Properties predicted by machine learning for materials that may not exist (not first-principles results)

## amorphous Zn0.67Hf0.27Sn0.06O1.33
ML-r²SCAN+rVV10 results
remark: a learned potential made the glass
formation energy: -2.29 eV/atom

## amorphous Nb51La40W9 oxide
ML-r²SCAN+rVV10 results
remark: a learned potential made the glass
formation energy: -3.19 eV/atom

## amorphous gallium magnesium calcium oxynitride (Ga0.7Mg0.23Ca0.07O0.916N0.289)
ML-r²SCAN+rVV10 results
remark: a learned potential made the glass
formation energy: -1.89 eV/atom

## amorphous Si0.83Mg0.17O1.83
ML-r²SCAN+rVV10 results
remark: a learned potential made the glass
formation energy: -2.96 eV/atom